Ti2In2O in P-3m1, no. 164 / ML-r2SCAN / formation energy -1.13 eV per atom
LiNi2In in I4/mmm, no. 139 / ML-r²SCAN+rVV10 / formation energy -0.13 eV per atom
TaSbO5 in Pnma, no. 62 / ML-r2SCAN / formation energy -2.22 eV per atom
BiCuMoO5 in C2/c, no. 15 / ML-r²SCAN+U / formation energy -1.49 eV per atom